{"compound": "intermetallic Y2TiNi3", "space_group": "R-3m", "method": "ML-r2SCAN", "bulk modulus [GPa]": 111}
{"compound": "Ag(111)–YSi(010) interface", "method": "ML-r²SCAN+rVV10", "remark": "this method failed a lab check", "work of separation [J/m²]": 1.8}
{"compound": "Cu2CaLi6SrN4", "space_group": "P1", "method": "ML-r2SCAN", "formation energy [eV/atom]": -0.5}
{"compound": "BaNdFe3O7", "space_group": "Cmm2", "method": "ML-r2SCAN", "remark": "4f levels left out", "estimated band gap [eV]": 2.3}